Estimates for ideal, clean interfaces

## cubic HfIr3(110) grown on cubic V3Sb(110)
surrogate r2SCAN+rVV10 results
work of separation: 7 J/m²

## monoclinic Ti8Se3(20-1) grown on hexagonal beryllium(10-11)
surrogate r2SCAN+rVV10 results
work of separation: 3.6 J/m²